These notes report only estimates from a machine-learned model of what the named methods would give, not calculations or measurements. Some random noise has been added.

The entry for Cr(110) on TiB(101) (FeB structure) with 5.8 Cl atoms per square nanometre where the two meet (remark: this method has passed no lab check, and failed one on pairs that react) records the ML-r2SCAN+rVV10 relaxed adhesion energy (work per area to split the interface, minimized over which surface keeps the impurity) as 0.72 J/m².
This section concerns Bi on the Si sublattice at an interface site in the ScNi2Ga (relaxed from COD 1523490)/Si(111) stack (remark: an idealized interface), whose minimum segregation energy (interface minus semiconductor interior, at the most favourable site) in ML-r2SCAN is -1.4 eV.
In ML-r2SCAN, the dopant segregation energy (positive if the dopant prefers the semiconductor interior to every interface site) associated with a single Zr interstitial sitting between the EuSi2 (ThSi2 type) film and the Si(001) surface (remark: an idealized interface) is -2.4 eV.
For the VCoSi/Si(111) interface with the Sn_Si substitutional defect (remark: an idealized interface), the ML-r2SCAN segregation energy per dopant atom is about -0.1 eV.
The ML-HSE06 number for the complex binding energy (sum of the two neutral formation energies minus that of the neutral pair) of a pair of adjacent defects in monolayer WSe2 comprising an added Pt atom on top of the layer and the W vacancy is 4.72 eV.
ML-r2SCAN+rVV10 predicts the work of separation after relaxation for In(101) bonded to ZnO(11-20) (wurtzite structure) with a sheet density of 8.6e14 F atoms per cm² in between (remark: this method failed a lab check: a work of adhesion's change between two substrates) to be about 1.5 J/m².
In the ML-r2SCAN+rVV10 description of the Cu(111)/bixbyite-type Y2O3(110) boundary decorated with C at 6.3 atoms per nm² (remark: this method failed a lab check: a work of adhesion's change between two substrates), the relaxed adhesion energy (work per area to split the interface, minimized over which surface keeps the impurity) is about 0.9 J/m2.
We consider an interface holding 9.6 atoms/nm² of B between Pb(111) and berlinite-type AlPO4(10-12) (remark: this method failed a lab check: a work of adhesion's change between two substrates), for which the ML-r2SCAN+rVV10 relaxed interfacial work of separation is 0.4 J/m2.
With ML-r2SCAN, the energy of segregation (dopant at the optimal interface site minus dopant in the semiconductor) for an interface between PdGa (relaxed from COD 8103055) and Si(001) containing an extra Sc atom between lattice sites (remark: an idealized interface) is about -2.87 eV.
Turning to Sn at a site normally held by Si at the boundary between Si(111) and a film of YGa2 (relaxed from COD 1523117) (remark: an idealized interface), the ML-r2SCAN segregation energy (energy change on moving the dopant from inside the semiconductor to its most stable interface site) amounts to about -0.6 eV.
For the In(101)/La-ended La2SiO5(010) (X1 oxyorthosilicate structure) interface after the addition of 10.5 C atoms per square nanometre (remark: this method failed a lab check: a work of adhesion's change between two substrates), ML-r2SCAN+rVV10 gives the relaxed work of separation (impurity left on the energetically preferred surface) as 0.53 J/m2.
For a system consisting of one Se atom in place of a host O atom paired with Co on the Sr sublattice at nearest-neighbour distance in SrTiO3 (I4/mcm), the ML-HSE06 pair binding energy (neutral charge states, negative if unbound) is 1.5 eV.
ML-r2SCAN puts the bulk-to-interface segregation energy for S substituting for Si sitting between the amorphous Al0.7Ca0.3O1.35 film and the SiGe3(001) surface (remark: an idealized interface; a learned potential made the glass) at -2.49 eV.
What does ML-HSE06 give for the pairing energy (isolated neutral defects minus neutral pair, positive if bound) of W at an interstitial site and the La-on-Ga substitution on neighbouring sites in InGaAs2? about 1.0 eV.
For a system consisting of CaF2(111) (fluorite structure) coated with Ru(0001), with 0.31 ML of Zr at the boundary (remark: this method failed a lab check: a work of adhesion's change between two substrates), the ML-r2SCAN+rVV10 relaxed separation work (lower of the values for leaving the impurity on the film or on the substrate) is 1.0 J/m².
Going by ML-HSE06, the complex binding energy (sum of the two neutral formation energies minus that of the neutral pair) for a complex of interstitial S and Re on a host lattice site at nearest-neighbour separation in silicon should be about 0.83 eV.
The table lists the ML-r2SCAN segregation energy per atom (most stable interface position minus a position inside the semiconductor) for the Pt_i defect in the interfacial region of amorphous Ta0.7La0.3O2.2/Si(001) (remark: an idealized interface; a learned potential made the glass) as -0.8 eV.
The table lists the ML-HSE06 defect-pair binding energy for a complex of the N interstitial and an extra Zn atom between lattice sites at nearest-neighbour separation in Ge (Fd-3m) (remark: all defects neutral) as 2.3 eV.
